Surrogate-model predictions (not simulated directly)

* a-HfO2–crystalline AlV interface, with 7 O/nm² at the interface: ML-r2SCAN (remark: a learned potential made the glass; this method failed a lab check) effective work function 3.81 eV
* Y8HoMg9Fe9 (R-3m), (10-14) surface: ML-r2SCAN work function 3.18 eV
* HfB (Cmcm, #63): ML-r2SCAN, quasi-harmonic to first order mean linear thermal expansion at 300 K by r2SCAN 5.8 10⁻⁶/K
* Gd2IrO6 (P2/c, #13): ML-HSE06+D3 estimated band gap 2.08 eV